Properties predicted by machine learning for possibly hypothetical materials (not simulated directly):

formula & symmetry & theory & refractive index along the c axis at 589 nm \\
\hline
IrLiNaF$_{6}$ & #163 & ML-r²SCAN shifted to the HSE06 gap & 1.57 \\
Np$_{3}$Li$_{4}$Na$_{2}$Se$_{9}$ & #2 & ML-r²SCAN shifted to the HSE06 gap+SOC & 2.70 \\
Lu$_{3}$VSb$_{2}$P$_{6}$O$_{24}$ & #146 & ML-r²SCAN+U shifted to the HSE06 gap & 1.76 \\
ZnBeTe$_{2}$ & #26 & ML-r²SCAN shifted to the HSE06 gap & 2.88 \\
RhTl$_{4}$F$_{5}$ & #79 & ML-r²SCAN shifted to the HSE06 gap & 2.35 \\
CuBaGe & #62 & ML-r²SCAN shifted to the HSE06 gap & 3.70 \\
TaAlBaO$_{6}$ & #149 & ML-r²SCAN shifted to the HSE06 gap & 1.85 \\
TaTiLaO$_{6}$ & #163 & ML-r²SCAN shifted to the HSE06 gap & 2.06 \\
YKGeCl$_{6}$ & #163 & ML-r²SCAN+rVV10 shifted to the HSE06 gap & 1.78 \\
Ba2PoI2 & Pna21 & ML-r²SCAN shifted to the HSE06 gap+SOC & 2.47 \\
TmSbS$_{3}$ & #62 & ML-r²SCAN shifted to the HSE06 gap & 3.18 \\
ordered Rb$_{0.6}$Na$_{0.4}$Br & #71 & ML-r²SCAN shifted to the HSE06 gap+SOC & 1.66 \\